# Machine-learning estimates (not simulated directly)

(0001) rhombohedral Y4ScIn3 surface (space group R-3m, No. 166); ML-DFT (r2SCAN); adsorption energy E_ads of F at the r2SCAN level -3.27 eV
(110) cubic Ra3PbSe surface (space group Pm-3m, No. 221); an ML model of the study of adsorption in HSE06 (starting from r²SCAN's structures); energy of carbon adsorption with the Heyd–Scuseria–Ernzerhof (HSE06) functional 4.05 eV